TaFe$_{4}$Ir in F-43m, No. 216, (110) facet | ML-DFT (r2SCAN) | E$_{surf}$: 2.7 J m-2
Ba2SiB2Rh3F23 in P-6 | ML-DFT (r2SCAN) (remark: without LO-TO splitting) | ω$_{max}$(Γ): 1102 1/cm
melt-quenched amorphous Sb$_{0.43}$Te$_{0.5}$Se$_{0.07}$ | ML-r2SCAN+rVV10 (remark: a learned potential made the glass) | mass density ρ$_{m}$: 5.8 g/cm3
LaAgGa$_{3}$ in I4mm, No. 107 | ML-DFT (r2SCAN) (remark: without LO-TO splitting) | ω$_{max}$(Γ): 215 1/cm
Ba2ZrO4 in I4/mmm | ML-DFT (r2SCAN) | G-modulus: 60 GPa
rhombohedral Bi$_{4}$Se$_{3}$(0001)/rhombohedral AgScO$_{2}$(0001) interface | ML-r2SCAN+rVV10 with HSE06 band edges (remark: this method failed a lab check) | E$_{c}$ − E$_{F}$ at the interface: 2.7 eV
R-3c Cr2O3(0001) on F-43m CdTe(110) | ML-r2SCAN+rVV10 with HSE06 band edges | barrier height for holes going from Cr$_{2}$O$_{3}$ to CdTe: -1.3 eV
rhombohedral RbNdSe$_{2}$(0001) grown on cubic KBr(100), lattice match 2 | ML-r2SCAN+rVV10 (remark: this method failed a lab check) | interface separation energy: 0.2 J m-2